Predictions of a model fitted to DFT for possibly hypothetical materials (not calculations).

| Formula | Symmetry | Functional | Shear modulus [GPa] |
|---|---|---|---|
| RuPd3Al4 | P4/mmm, tetragonal | ML-GGA-PBEsol | 78 |
| SrCa4Se5 | R-3m, rhombohedral | ML-r2SCAN meta-GGA | 34.8 |